Predictions of a model fitted to DFT for known or invented materials (not simulated directly)

ML-r2SCAN+rVV10 predicts that the rock-salt InTe(100)/cubic CaSe(100) interface (remark: this method failed a lab check) has a W_sep of 0.45 J/m2.

ML-r²SCAN predicts that the (110) surface of Ir8Pt8CrSi7 (F-43m) has a γ_surf of 2.21 J/m2.